Crystal	Symmetry	Theory	Result
Y<sub>2</sub>Ru<sub>3</sub>Sn<sub>5</sub>	Ibam, #72	ML-r2SCAN meta-GGA	perceptual lightness L* 73.1
YbAl<sub>2</sub>Ge<sub>2</sub>	P-3m1, #164	ML-r2SCAN meta-GGA	ρλ 37.6 ×10⁻¹⁶ Ω m²